Estimated by a model fitted to DFT

SiC in F-43m, cubic, vacancy-assisted diffusion of substitutional Cd on Si sites, 3C, -2 charge state
functional: estimated r²SCAN
migration barrier: 4.33 eV

hexagonal GaN, As_N-Cl_N
functional: ML-HSE06
association energy (energy cost of separating the pair) for (As_N–Cl_N)^{2+} formed from As_N^{0} + Cl_N^{2+}: 0.03 eV